Estimated by a model fitted to DFT

Within ML-estimated r²SCAN+rVV10, the hexagonal AuSn(10-11)/tetragonal V3S(100) interface is found to have a W_sep of 2.47 J m⁻².